Approximate values from a learned model (not calculations)

crystal & functional & remark & result \\
\hline
GeSn (Sn content 9.375%)/Zn$_{0.1875}$Mg$_{0.8125}$Se$_{0.5}$Te$_{0.5}$, pseudomorphic on ZnSe$_{0.8125}$Te$_{0.1875}$(110) & ML-HSE06 + spin-orbit coupling & this method failed a lab check & VBM of Ge$_{0.90625}$Sn$_{0.09375}$ relative to Zn$_{0.1875}$Mg$_{0.8125}$Se$_{0.5}$Te$_{0.5}$ 1.41 eV \\
Al$_{0.0625}$Ga$_{0.9375}$As$_{0.4375}$Sb$_{0.5625}$/In$_{0.0625}$Al$_{0.3125}$Ga$_{0.625}$As$_{0.125}$Sb$_{0.875}$, pseudomorphic on Ga$_{0.8125}$Al$_{0.1875}$As(001) & ML-HSE06 + spin-orbit coupling & this method failed a lab check & VBM of Al$_{0.0625}$Ga$_{0.9375}$As$_{0.4375}$Sb$_{0.5625}$ relative to In$_{0.0625}$Al$_{0.3125}$Ga$_{0.625}$As$_{0.125}$Sb$_{0.875}$ -0.25 eV \\